NYZn (space group P3̄) was studied in ML-r²SCAN, where its formation energy equals -1.2 eV/atom.
NiO₄Y₂ (space group Cm) was studied in ML-r²SCAN, where its formation energy equals -3.0 eV/atom.